Machine-learning estimates, not calculations

{"compound": "W(110) (Pm-3n) deposited on tetragonal V3B2(110)", "method": "estimated r2SCAN+rVV10", "work of separation [J/m²]": 5.83}
{"compound": "cubic Ac(100) deposited on hexagonal Dy(10-10)", "method": "estimated r2SCAN+rVV10", "work of separation [J/m²]": 1.59}
{"compound": "tetragonal CuAl2(110) deposited on hexagonal CdSe(0001)A", "method": "estimated r2SCAN+rVV10", "remark": "this method failed a lab check: work of separation", "work of separation [J/m²]": 1.25}
{"compound": "orthorhombic ZrSi2(010) deposited on orthorhombic ZrGe(010)", "method": "estimated r2SCAN+rVV10", "work of separation [J/m²]": 2.94}
{"compound": "monoclinic InTaO4(110) deposited on trigonal SiO2(10-10)", "method": "estimated r2SCAN+rVV10", "work of separation [J/m²]": 2.55}
{"compound": "Fm-3m SrS(100) on I-42m Cu2CdGeSe4(001)", "method": "estimated r2SCAN+rVV10", "work of separation [J/m²]": 0.65}
{"compound": "cubic LaMg2(100) deposited on tetragonal Ba3In2O6(001)", "method": "estimated r2SCAN+rVV10", "remark": "this method failed a lab check: work of separation", "work of separation [J/m²]": 1.64}
{"compound": "C2/c LiTa3O8(110) on R-3m RbErS2(10-14)", "method": "estimated r2SCAN+rVV10", "work of separation [J/m²]": 0.5}
{"compound": "P6422 TaSi2(0001) on P-6m2 WN(10-12)", "method": "estimated r2SCAN+rVV10", "work of separation [J/m²]": 4.42}
{"compound": "monoclinic Cu2SiS3(010) deposited on tetragonal InGaAs2(100) [zincblende (110)]", "method": "estimated r2SCAN+rVV10", "work of separation [J/m²]": 0.48}
{"compound": "Ga(010)/Ti2N(110) interface", "method": "estimated r2SCAN+rVV10", "remark": "this method has passed no lab check, and failed one on pairs that react", "work of separation [J/m²]": 3.27}
{"compound": "Pm-3m PrMg(100) on P63/mmc NiSb(10-10)", "method": "estimated r2SCAN+rVV10", "work of separation [J/m²]": 2.54}